{"formula": "Sc4PdAu3", "sg": "Pmmm", "xc": "ML-r²SCAN", "interband ε2 (0.5 eV)": 42.4}
{"formula": "film of P4/nmm ThOSe(001) on Fd-3m Ge(100)", "xc": "ML-r2SCAN+rVV10 with HSE06 band edges", "conduction offset (film less substrate) [eV]": -0.92}
{"formula": "tetragonal ZrW5Ir2", "sg": "P-4m2, #115", "xc": "ML-r²SCAN", "elastic constant (C66) [GPa]": 121.3}
{"formula": "CeP5O14", "sg": "P1", "xc": "ML-HSE06", "estimated least direct gap [eV]": 4.59}
{"formula": "Ca2PtZn2", "sg": "Pnma", "xc": "ML-r²SCAN", "unscreened plasma energy of free electrons [eV]": 3.51}
{"formula": "tetragonal CsLaMo2O8", "sg": "I-4, #82", "xc": "ML-HSE06", "estimated least direct gap [eV]": 5.24}
{"formula": "rhombohedral BaSn4Pd3Au2", "sg": "R3, #146", "xc": "ML-r²SCAN", "universal anisotropy index": 0.41}
{"formula": "Sr3Ga6Ir2Pt", "sg": "Cm", "xc": "ML-r²SCAN", "wavelength (dip in reflectance) [nm]": 427}